Surrogate-model predictions

* diamond cubic elemental silicon [Fd-3m], (Pd_Si + Na_i) complex: surrogate HSE06 hybrid DFT complex binding energy (neutral pair from neutral constituents, > 0 is attractive) 0.86 eV
* BAs [F-43m], Hf migration by the interstitial mechanism, zinc-blende, charge +2: ML-predicted HSE06 hybrid DFT migration barrier 2.07 eV
* cuprite red copper oxide [Pn-3m], B_i migration, 1+ charge state: surrogate r2SCAN meta-GGA migration barrier 0.96 eV
* Mo [Im-3m], Bi migration by the vacancy mechanism, bcc, on Mo's site, paired with a vacancy of Mo: ML-predicted r2SCAN meta-GGA migration barrier 1.77 eV